# ML estimates for materials that may not exist (not simulated directly)

ML-HSE run on TaMo2O6 [Pna21] finished: predicted VBM–CBM gap = 1.0 eV
ML-GW (G₀W₀@r²SCAN) run on orthorhombic BaLaCuS3 [No. 63] finished: predicted VBM–CBM gap = 2.3 eV
ML-HSEsol run on Mg12Cd4Te15Se [R3m] finished: predicted VBM–CBM gap = 2.5 eV
ML-HSE run on hexagonal RbNa2Sc3O6 [No. 194] finished: predicted VBM–CBM gap = 5.3 eV
ML-HSE06+D3 run on rhombohedral LiGaS2 [No. 166] finished: predicted VBM–CBM gap = 2.1 eV
an ML model of an optimally tuned hybrid with spin-orbit coupling run on monoclinic K2VSbSe5 [No. 11] finished: predicted VBM–CBM gap = 2.1 eV
ML-HSE run on trigonal InCrMoO6 [No. 163] finished: predicted VBM–CBM gap = 2.5 eV
ML-HSE run on orthorhombic Ba3Bi2O6 [No. 64] finished: predicted VBM–CBM gap = 2.4 eV
ML-G0W0 with spin-orbit coupling run on Sr5Ag2RuO11 [Cm] finished: predicted VBM–CBM gap = 1.2 eV
ML-HSE run on triclinic PbCuAsO4 [No. 2] finished: predicted VBM–CBM gap = 3.3 eV
ML-HSE run on Ta3ZnAu6F12 [P1] finished: predicted VBM–CBM gap = 0.0 eV
ML-HSE run on triclinic C8H10KNO6S [No. 2] finished: predicted VBM–CBM gap = 3.9 eV
ML-HSE run on orthorhombic CsTaMoO6 [No. 74] finished: predicted VBM–CBM gap = 3.5 eV
ML-GW (G₀W₀@HSE06) run on monoclinic Mg2As2Se5 [No. 4] finished: predicted VBM–CBM gap = 2.3 eV
ML-HSE run on monoclinic Na2PrIO6 [No. 14] (remark: 4f levels left out) finished: predicted VBM–CBM gap = 4.6 eV
ML-HSE run on trigonal Li2Al2Ta2O9 [No. 165] finished: predicted VBM–CBM gap = 5.6 eV
ML-HSE run on KLi6TaO6 [R-3m] finished: predicted VBM–CBM gap = 6.1 eV
ML-HSE run on BiGa3O6 [C2/m] finished: predicted VBM–CBM gap = 4.0 eV
ML-GW (G₀W₀@r²SCAN) run on triclinic Cu3TaO4 [No. 2] finished: predicted VBM–CBM gap = 1.5 eV
ML-HSE run on triclinic RbGd(SO4)2 [No. 2] finished: predicted VBM–CBM gap = 7.2 eV
ML-HSE run on monoclinic C15Pd14FSbO2 [No. 5] finished: predicted VBM–CBM gap = 0.0 eV
ML-HSE run on hexagonal ordered CaSe0.5Te0.5 [No. 194] finished: predicted VBM–CBM gap = 2.3 eV
ML-HSE run on tetragonal ordered Ba0.5Ca0.5Co2C2 [No. 125] finished: predicted VBM–CBM gap = 0.0 eV
ML-HSE run on triclinic LiCa3SnPbS5 [No. 2] finished: predicted VBM–CBM gap = 1.8 eV